Estimates for ideal, clean interfaces

Crystal, Method, Remark, Work of separation [J/m²]
Co2Si(100) grown on Nb2O5(111), estimated r2SCAN+rVV10, this method failed a lab check: work of separation, 2.2
R-3m Bi(01-12) on P-3m1 HfSe2(0001), estimated r2SCAN+rVV10, this method failed a lab check: work of separation, 0.3
Sr(111)/BeO(10−10) stack, estimated r2SCAN+rVV10, this method failed a lab check: a work of adhesion's change between two substrates, 0.5
Hf5Al3N(10-11) grown on Zr2InN(10-10), estimated r2SCAN+rVV10, -, 1.9